{"compound": "tetragonal Ca1 F10 Ni1 Pd3", "space_group": "I41/a", "method": "ML-DD-r2SCANH with spin-orbit coupling", "predicted band gap [eV]": 4.52}
{"compound": "P-3m1 La2O3 (01-11)/Fd-3m C (110) interface", "method": "ML-r2SCAN+rVV10", "remark": "this method failed a lab check", "work of separation [J/m²]": 1.42}
{"compound": "non-crystalline Ge55Fe29Zr16", "method": "ML-r2SCAN", "remark": "a learned potential made the glass; the modulus is about 15% above a fully relaxed glass's", "Young's modulus [GPa]": 96}
{"compound": "monoclinic Lu2 O7 Sn2", "space_group": "C2/m", "method": "ML-r2SCAN", "electronic permittivity": 3.51}
{"compound": "InAs0.375P0.625/In0.1875Al0.8125As on InP(001)", "method": "ML-HSE06 with spin–orbit coupling", "remark": "this method failed a lab check", "electron barrier from the first layer into the second [eV]": 0.66}
{"compound": "CuGeO", "space_group": "R-3m", "method": "ML-r2SCAN", "formation energy [eV/atom]": -0.64}
{"compound": "Sn15GeH64", "space_group": "P1", "method": "ML-HSE06", "predicted band gap [eV]": 5.38}
{"compound": "(10-11) hexagonal La1 Zn2 surface", "space_group": "P63/mmc", "method": "ML-r2SCAN", "work function [eV]": 2.81}
{"compound": "tetragonal In1 O6 Sn1 W1", "space_group": "P42nm", "system": "T = 300 K", "method": "ML-r2SCAN+U", "isotopically pure lattice thermal conductivity [W/(m K)]": 18.5}
{"compound": "non-crystalline 39.9In2O3–42ZnO–9.8HfO2–8.4SnO2 (mol%)", "method": "ML-r2SCAN+rVV10", "remark": "a learned potential made the glass", "Young's modulus [GPa]": 109}
{"compound": "cubic Am1 Mo1 O6 Sm1", "space_group": "I23", "method": "ML-r2SCANh", "remark": "without LO-TO splitting", "highest zone-center phonon frequency [cm-1]": 826}
{"compound": "TlSnF5", "space_group": "C2/c", "method": "ML-r2SCAN", "mean electron effective mass [m_e]": 0.81}